Estimates, from a fitted model

Table. ML-estimated bulk modulus [GPa].
BaY2Se4 55
SnMo2 193
NbO3 108
Dy2SrGa2O7 160
AlZnO2 160
Pr1.98Nd0.02O3 133
InAsO4 (Cmcm, No. 63) 81
Fe0.08Co0.92Pt3 253